Learned estimates of DFT results for known or invented materials (not calculations).

Crystal & Symmetry & Theory & Compression modulus [GPa] \\
\hline
BeMnW & Pnma & ML-r2SCAN meta-GGA & 196 \\
Ag$_5$Mg$_{12}$Ba$_2$ & R$\bar{3}$m & ML-r2SCAN meta-GGA & 40 \\